Machine-learning estimates, not calculations

Calculations on an extra F atom between lattice sites with K occupying one Ga site as its nearest neighbour in wurtzite GaN with estimated HSE06 (remark: shallow levels aren't counted) yield a transition level above valence band (+1/0) of 0.69 eV. With ML-HSE06, we obtain for Si on the La sublattice as a nearest neighbour of Y occupying one Al site in rhombohedral LaAlO3 (remark: shallow levels aren't counted) a transition level above valence band (+2/+1) of 0.43 eV.